Machine-learning estimates, not calculations

SiGe, ordered as zinc blende (the real alloy is random), vacancy on the Ge sublattice adjacent to the C_i defect; estimated HSE06 (remark: shallow levels aren't counted); location of ε(+1/0) above the valence band edge: 0.07 eV
bulk 2H-WS2, nearest-neighbor pair of an extra, interstitial Fe atom and Mo on the W site; ML-HSE06; fixed-charge binding energy (q = +1): -0.01 eV
theta-Al2O3, Sc_Al-Sn_Al pair; ML-HSE06; energy lowering upon pairing, Sc_Al(0) + Sn_Al(+1) → Sc_Al–Sn_Al(+1): 0.03 eV
BN [F-43m], S_N substitutional defect and the Nb_B substitutional defect side by side; estimated HSE06; binding energy (positive if they attract) (Nb_B(+1) + S_N(+1) → Nb_B–S_N(+2)): -0.75 eV
wurtzite GaN [P63mc], substitutional antimony on the gallium sublattice beside a Mn_Ga substitution; surrogate HSE06; reaction energy gain for Mn_Ga(0) + Sb_Ga(+2) → Mn_Ga–Sb_Ga(+2): 0.18 eV
C [Fd-3m], single N interstitial in the first coordination shell of Zr at a site normally held by C; ML-HSE06; charge-conserving binding energy for Zr_C(0) + N_i(+1) → Zr_C–N_i(+1): 1.76 eV
bulk 2H-MoS2, first-neighbour pair formed by the Sc-on-Mo substitution and C substituting for S; ML-estimated HSE06; reaction energy gain for C_S(0) + Sc_Mo(-2) → C_S–Sc_Mo(-2): 0.34 eV
β-Si3N4, Hf substituting for Si next to a P_N substitution; surrogate HSE06; reaction energy gain for Hf_Si(0) + P_N(+2) → Hf_Si–P_N(+2): 0.81 eV